amorphous 63.9Al2O3-36.1BaO (mol%) / ML-r2SCAN+rVV10 (remark: a learned potential made the glass) / density 3.68 g/cm³
amorphous 53Y2O3-44Al2O3-3La2O3 (mol%) / ML-r2SCAN+rVV10 (remark: a learned potential made the glass) / density 4.42 g/cm³
amorphous 71.6ZrO2-23.2WO3-5.3Ga2O3 (mol%) / ML-r2SCAN+rVV10 (remark: a learned potential made the glass) / density 5.74 g/cm³
amorphous 75.6SiO2-11.1Al2O3-13.3TiO2 (mol%) / ML-r2SCAN+rVV10 (remark: a learned potential made the glass) / density 2.45 g/cm³
amorphous 83SiO2-8.8Y2O3-8.2Al2O3 (mol%) / ML-r2SCAN+rVV10 (remark: a learned potential made the glass) / density 2.79 g/cm³
a-La32Te68 / ML-r2SCAN+rVV10 (remark: a learned potential made the glass) / density 5.93 g/cm³
amorphous As46In30Ga24 oxide / ML-r2SCAN+rVV10 (remark: a learned potential made the glass) / density 5.25 g/cm³
a-As7S93 / ML-r2SCAN+rVV10 (remark: a learned potential made the glass) / density 2.16 g/cm³
amorphous 64.9SiO2-30.4B2O3-4.7Li2O (mol%) / ML-r2SCAN+rVV10 (remark: a learned potential made the glass) / density 2.07 g/cm³
amorphous Hf36Si32Lu22Zr10 oxide / ML-r2SCAN+rVV10 (remark: a learned potential made the glass) / density 6.69 g/cm³
amorphous S37Sn30Te25Si8 oxide / ML-r2SCAN+rVV10 (remark: a learned potential made the glass) / density 4.50 g/cm³
a-W7Ca5S85Se3 / ML-r2SCAN+rVV10 (remark: a learned potential made the glass) / density 2.50 g/cm³
a-As54In10Te23Ge13 / ML-r2SCAN+rVV10 (remark: a learned potential made the glass) / density 5.33 g/cm³
amorphous B60Mg22Si18 oxynitride with 60% N / ML-r2SCAN+rVV10 (remark: a learned potential made the glass) / density 2.41 g/cm³
amorphous In81Zn14W5 oxide / ML-r2SCAN+rVV10 (remark: a learned potential made the glass) / density 6.83 g/cm³
amorphous La66Ba31Hf3 oxide / ML-r2SCAN+rVV10 (remark: a learned potential made the glass) / density 5.95 g/cm³
amorphous Ni48Hf24Al23Si5 oxide / ML-r2SCAN+rVV10 (remark: a learned potential made the glass) / density 6.23 g/cm³
amorphous Ge10Te72Se18 / ML-r2SCAN+rVV10 (remark: a learned potential made the glass) / density 5.36 g/cm³
amorphous 57.5Nb2O5-36.2SiO2-6.3TiO2 (mol%) / ML-r2SCAN+rVV10 (remark: a learned potential made the glass) / density 3.69 g/cm³
amorphous 55La2O3-45Nb2O5 (mol%) / ML-r2SCAN+rVV10 (remark: a learned potential made the glass) / density 5.61 g/cm³
amorphous In63Al17Ga16Sn4 oxide / ML-r2SCAN+rVV10 (remark: a learned potential made the glass) / density 6.10 g/cm³
amorphous 73.4SiO2-13Al2O3-13.6WO3 (mol%) / ML-r2SCAN+rVV10 (remark: a learned potential made the glass) / density 2.89 g/cm³
amorphous Nb83Bi17 oxide / ML-r2SCAN+rVV10 (remark: a learned potential made the glass) / density 4.93 g/cm³
amorphous 58.7In2O3-31.7GeO2-9.5BaO (mol%) / ML-r2SCAN+rVV10 (remark: a learned potential made the glass) / density 6.30 g/cm³
amorphous 57.5TiO2-32ZrO2-10.5La2O3 (mol%) / ML-r2SCAN+rVV10 (remark: a learned potential made the glass) / density 4.95 g/cm³
amorphous W68Ca32 / ML-r²SCAN (remark: a learned potential made the glass) / density 9.68 g/cm³
a-Nb57Se43 / ML-r2SCAN+rVV10 (remark: a learned potential made the glass) / density 6.76 g/cm³
a-Si0.54Al0.26La0.14B0.06O1.287N0.322 / ML-r2SCAN+rVV10 (remark: a learned potential made the glass) / density 3.31 g/cm³
amorphous 48.4Al2O3-36.1SiO2-15.6Nb2O5 (mol%) / ML-r2SCAN+rVV10 (remark: a learned potential made the glass) / density 3.32 g/cm³
amorphous Si57Sb2Al41 / ML-r2SCAN+rVV10 (remark: a learned potential made the glass) / density 3.52 g/cm³
a-Ge48S22Sb30 / ML-r2SCAN+rVV10 (remark: a learned potential made the glass) / density 4.99 g/cm³
amorphous La68Hf19Cr13 oxide / ML-r2SCAN+rVV10 (remark: a learned potential made the glass) / density 6.65 g/cm³